Predictions of a model fitted to DFT for possibly hypothetical materials

When TiGeO(150) [Cmcm] is calculated with ML-RPBE, the adsorption energy of N by RPBE is -0.11 eV. We ran ML-RPBE on ordered NiAs$_{0.5}$Sb$_{0.5}$(001) [Pmma] and found that its adsorption energy of H by RPBE is 0.08 eV. When the (10-2) surface of Al3B2 [P2/m] is calculated with ML-r²SCAN, the adsorption energy of N by r2SCAN is -1.54 eV. When the (20-1) surface of HfTi3N2 [C2/m] is calculated with an ML model of the study of adsorption in HSE06+D4 (starting from r²SCAN's structures), the adsorption energy of CO by HSE06+D4 is -3.45 eV.